Output of a DFT surrogate for real and hypothetical materials (not simulated directly).

| Compound | Symmetry | Method | Imaginary part of the interband dielectric function at 1.5 eV |
|---|---|---|---|
| BaAu3Ag2 | P6/mmm | ML-DFT-r2SCAN | 13.7 |
| La2V2As | P4/mbm | ML-DFT-r2SCAN | 27.4 |